Machine-learning estimates, not calculations

Crystal & Method & Remark & Ideal work of separation [J/m2] \\
\hline
rhombohedral Sr$_{3}$P$_{2}$O$_{8}$(01-12) with a cubic La$_{2}$Zr$_{2}$O$_{7}$(110) overlayer & surrogate r2SCAN+rVV10 & - & 1 \\
R-3c FeBO3(10-14) on Fm-3m RbCl(100) & surrogate r2SCAN+rVV10 & - & 0.4 \\
R-3c NaNO3(0001) on Cmcm Ca3VN3(010) & surrogate r2SCAN+rVV10 & - & 0.8 \\
Be(0001)/molybdenum disilicide-structured WSi$_{2}$(001) stack & surrogate r2SCAN+rVV10 & this method has passed no lab check, and failed one on pairs that react & 2.5 \\
Pm-3m LaPb3(110) on I4/mcm Hf2Ge(211) & surrogate r2SCAN+rVV10 & - & 2 \\
cubic Ac(100) with a cubic Co$_{2}$MnSi(111) overlayer & surrogate r2SCAN+rVV10 & - & 3.1 \\
orthorhombic TcP$_{3}$(100) with a monoclinic Pd$_{5}$B$_{2}$(201) overlayer & surrogate r2SCAN+rVV10 & this method failed a lab check: work of separation & 2.4 \\
I4/m Ga2Te5(101) on Pnma Sr2Sn(001) & surrogate r2SCAN+rVV10 & - & 1.2 \\
R-3m Bi(0001) on Pnnm CrB4(101) & surrogate r2SCAN+rVV10 & - & 1.1 \\
La(111)/CuAl2-structured Ni$_{2}$B(112) stack & surrogate r2SCAN+rVV10 & this method has passed no lab check, and failed one on pairs that react & 3.6 \\
orthorhombic Ca$_{3}$SiO(100) with a hexagonal MoP(10-10) overlayer & surrogate r2SCAN+rVV10 & this method failed a lab check: work of separation & 1.7 \\
trigonal Ba$_{5}$Ta$_{4}$O$_{15}$(0001) with a cubic HfIr$_{3}$(111) overlayer & surrogate r2SCAN+rVV10 & this method failed a lab check: work of separation & 1.3 \\